| Compound | Symmetry | System | Method | Remark | Result |
|---|---|---|---|---|---|
| strontium zinc arsenide (Sr3Zn2As4) | C2/c | (001) face, from the bulk band edges | ML-DFT-HSE06 | - | IP 3.48 eV |
| hafnium vanadium boride (HfV4B2) | Cmmm | B vacancy diffusion, path: the easiest | ML-r2SCAN on a learned potential's paths | - | migration energy 2.37 eV |
| ZrCoGa2 intermetallic | Cmcm | - | ML-DFT-r2SCAN | - | modulus of elasticity in shear 76 GPa |
| La3Sc5 intermetallic | Pnma | - | ML-DFT-r2SCAN | - | compression modulus 37.5 GPa |
| zirconium germanate (ZrGeO4) | Pnma | (001) face, from the bulk band edges | ML-DFT-r2SCAN | - | IP 8.12 eV |
| film of SiTe2(0001) (P-3m1) on Ag3PS4(010) (Pmn2_1) | - | - | ML-r2SCAN+rVV10 with HSE06 band edges | this method failed a lab check | Ec − EF at the interface 1.49 eV |
| lanthanum bismuth oxide (LaBi3O6) | P2_1/m | pair of Bi_La and La_Bi antisite defects, charge: 0 | ML-r2SCAN+rVV10 | - | antisite pair formation energy (nearby sites) 0.45 eV |
| Ca2MgFeSi4O12 | C2 | - | ML-r2SCAN+U | without LO-TO splitting | maximum zone-center phonon frequency (no LO-TO splitting) 1042 cm^-1 |
| Sr2BrCl2F | Pmna | - | ML-DFT-r2SCAN | - | predicted band gap 5.82 eV |
| hafnium diselenide (HfSe2) | P-3m1 | substitutional Ni on the Hf site (Ni_Hf), in the growth that favours it most | ML-r2SCAN+rVV10 with HSE06 band edges | further charges may be stable | defect formation energy with EF halfway between the VBM and CBM 1.09 eV |
| Rb2UI4Cl2 | C2/m | at 300 K | ML-r2SCAN+U+rVV10 | - | isotopically pure κph 0.320 W/m-K |
| ML SnO in contact with In(001) | - | - | ML-r2SCAN+rVV10 | - | unrelaxed separation energy per unit area 0.34 J/m2 |
| Ni3Hf electrode on a-HfO2, with 4.5 interfacial O atoms per nm² | - | - | ML-DFT-r2SCAN | a learned potential made the glass; this method failed a lab check | effective gate work function φm,eff 4.23 eV |
| AlB2(10-11) (P6/mmm)/Ge(100) (Fd-3m) interface | - | - | ML-r2SCAN+rVV10 | this method failed a lab check | work per unit area to separate the interface into two free surfaces 1.58 J/m2 |
| amorphous Ge15Ga7Sb9Se39S30 | - | - | ML-r2SCAN+D3 | a learned potential made the glass | energy of formation -0.25 eV atom⁻¹ |
| Ag2CdGeS4 | Pmn21 | Sb on Ge's site, in the growth that favours it most | ML-r2SCAN with HSE06 band edges | further charges may be stable | defect formation energy with EF halfway between the VBM and CBM 0.73 eV |
| SrZrO3(001) (Pnma)/Rb2Se(111) (Fm-3m) interface | - | - | ML-r2SCAN+rVV10 | this method failed a lab check | work per unit area to separate the interface into two free surfaces 0.41 J/m2 |
| GaZrNbO6 | P321 | - | ML-DFT-r2SCAN | - | electron effective mass m* 1.95 m₀ |
| Pna21 BiInO3(010) on P-3m1 Pr2O2S(0001) | - | - | ML-r2SCAN+rVV10 | this method failed a lab check | work per unit area to separate the interface into two free surfaces 1.43 J/m2 |
| Cs2Ga4O7 | P-31m | - | ML-DFT-r2SCAN | - | predicted band gap 3.59 eV |
| lanthanum bismuth sulfide (LaBiS3) | P2_1/c | (001) face | ML-DFT-r2SCAN | - | IP 5.38 eV |
| Zr2Pd–AlGaSb2(001) interface | - | - | ML-r2SCAN with HSE06 band edges | this method failed a lab check | Ec − EF at the interface 0.40 eV |
| ML SnS2 in contact with Bi(01-12) | - | - | ML-r2SCAN+rVV10 | - | unrelaxed separation energy per unit area 0.34 J/m2 |
| Cs2KPaS4 | P2/m | - | ML-DFT-HSE06 | - | optical dielectric constant 4.14 |
| RaNi2GeS4 | I222 | - | ML-r2SCAN+rVV10 | - | modulus of elasticity in shear 21.4 GPa |
| ScRh3Be2 intermetallic | Imma | (110) face | ML-DFT-PBEsol | - | surface energy σ 2.26 J/m2 |
| film of NiSi2(110) (Fm-3m) on NaCl(100) (Fm-3m), fit 2 | - | - | ML-r2SCAN+rVV10 with HSE06 band edges | this method failed a lab check | Ec − EF at the interface 3.43 eV |
| GaCu2SiCl | R-3m | - | ML-DFT-r2SCAN | without LO-TO splitting | maximum zone-center phonon frequency (no LO-TO splitting) 412 cm^-1 |
| Si0.54Al0.25Sr0.21O0.83N0.56 glass | - | - | ML-r2SCAN with HSE06's shift | a learned potential made the glass; this method failed a lab check | predicted optical band gap (Tauc) 4.97 eV |
| ordered Sc2Te0.5Se0.5(001) slab | P2_1/m | - | ML-r2SCAN+rVV10 | - | work function 3.35 eV |
| palladium sulfide (Pd5S2) | C2/m | (20-1) face | ML-RPBE | - | ΔE_H (RPBE) -0.11 eV |
| SrLa3Mn3AlGe4Y12 | P1 | (011) surface | ML-DFT-r2SCAN | - | surface energy σ 1.01 J/m2 |